Estimates from a network trained on simulations for possibly hypothetical materials (not simulated directly)

ML-r2SCAN meta-GGA predicts that ZrAl2B2Te5O20 (space group C2, #5) (temperature: 300) has an isotropic average of the lattice thermal conductivity tensor at room temperature without isotopic disorder (phonon Boltzmann equation, r2SCAN meta-GGA) of 3.6 W/m-K. ML-r2SCAN+rVV10 gives La5TeBrCl10 (space group P-3, #147) an isotropic average of the lattice thermal conductivity tensor at room temperature without isotopic disorder (phonon Boltzmann equation, r2SCAN meta-GGA) of 1.14 W/m-K. ML-r2SCAN+rVV10 predicts that Ba5SnSbAs2P (space group P-1, #2) (evaluated at temperature T = 300 K) has a monoisotopic lattice thermal conductivity of 1.05 W/m-K. ML-r2SCAN meta-GGA gives Ag2Ga2SeTe3 (space group C2, #5) an isotropic average of the lattice thermal conductivity tensor at room temperature without isotopic disorder (phonon Boltzmann equation, r2SCAN meta-GGA) of 1.13 W/m-K. ML-r2SCAN meta-GGA gives KCrSbO6 (space group Ima2, #46) an isotropic average of the lattice thermal conductivity tensor at room temperature without isotopic disorder (phonon Boltzmann equation, r2SCAN meta-GGA) of 1.73 W/m-K. ML-r2SCAN meta-GGA predicts that Mg6SiO8 (space group Fm-3m, #225) (evaluated at temperature T = 300 K) has a monoisotopic lattice thermal conductivity of 18.0 W/m-K. ML-r2SCAN meta-GGA gives Na3Zn2SbO6 (space group C2/m, #12) (evaluated at temperature T = 300 K) a monoisotopic lattice thermal conductivity of 5.3 W/m-K. ML-r2SCAN meta-GGA gives TaMnIrAl (space group F-43m, #216) (evaluated at temperature T = 300 K) a monoisotopic lattice thermal conductivity of 27.4 W/m-K. ML-r2SCAN+rVV10 gives CsBiS2 (space group R3) (at 300 K) a monoisotopic lattice thermal conductivity of 0.44 W/m-K. ML-r2SCAN+rVV10 gives SnGa3S4 (space group P63/mmc, #194) an isotropic average of the lattice thermal conductivity tensor at room temperature without isotopic disorder (phonon Boltzmann equation, r2SCAN meta-GGA) of 8.0 W/m-K. ML-r2SCAN+rVV10 predicts that Fr2ZrSe3 (space group Cmcm, #63) (temperature: 300) has an isotropic average of the lattice thermal conductivity tensor at room temperature without isotopic disorder (phonon Boltzmann equation, r2SCAN meta-GGA) of 0.50 W/m-K. ML-r2SCAN+rVV10 predicts that LuYAl2O6 (space group P-1) (at 300 K) has a monoisotopic lattice thermal conductivity of 7.2 W/m-K. ML-r2SCAN meta-GGA predicts that RbCr3O5 (space group P21/m) has an isotropic average of the lattice thermal conductivity tensor at room temperature without isotopic disorder (phonon Boltzmann equation, r2SCAN meta-GGA) of 13.8 W/m-K. ML-r2SCAN+rVV10 predicts that Mg3Be4As4Se (space group R-3m, #166) has an isotropic average of the lattice thermal conductivity tensor at room temperature without isotopic disorder (phonon Boltzmann equation, r2SCAN meta-GGA) of 7.6 W/m-K. ML-r2SCAN+U gives LaMnF6 (space group Pnma, #62) (evaluated at temperature T = 300 K) a monoisotopic lattice thermal conductivity of 1.62 W/m-K. ML-r2SCAN meta-GGA predicts that C4H2N5O6Rb (space group Pc, #7) (evaluated at temperature T = 300 K) has a monoisotopic lattice thermal conductivity of 0.89 W/m-K. ML-r2SCAN+rVV10 predicts that ScSiTe3 (space group R-3, #148) (evaluated at temperature T = 300 K) has a monoisotopic lattice thermal conductivity of 5.1 W/m-K. ML-r2SCAN meta-GGA gives YWN3 (space group Cmcm, #63) (evaluated at temperature T = 300 K) a monoisotopic lattice thermal conductivity of 14.7 W/m-K. ML-r2SCAN meta-GGA predicts that potassium orthogermanate (space group P-1, #2) (evaluated at temperature T = 300 K) has a monoisotopic lattice thermal conductivity of 1.11 W/m-K. ML-r2SCAN+rVV10 gives Ba4Nb6O19 (space group I23, #197) (evaluated at temperature T = 300 K) a monoisotopic lattice thermal conductivity of 2.20 W/m-K. ML-r2SCAN meta-GGA gives NaGaCr2O8 (space group Cmc21, #36) (evaluated at temperature T = 300 K) a monoisotopic lattice thermal conductivity of 1.47 W/m-K. ML-r2SCAN meta-GGA predicts that Zr2CoIrAs2 (space group Pm, #6) (temperature: 300) has an isotropic average of the lattice thermal conductivity tensor at room temperature without isotopic disorder (phonon Boltzmann equation, r2SCAN meta-GGA) of 12.3 W/m-K. ML-r2SCAN+rVV10 gives PbCdS2 (space group P21/m, #11) (temperature: 300) an isotropic average of the lattice thermal conductivity tensor at room temperature without isotopic disorder (phonon Boltzmann equation, r2SCAN meta-GGA) of 1.17 W/m-K. ML-r2SCAN+rVV10 predicts that Ge4TeS3 (space group R3m, #160) has an isotropic average of the lattice thermal conductivity tensor at room temperature without isotopic disorder (phonon Boltzmann equation, r2SCAN meta-GGA) of 2.25 W/m-K.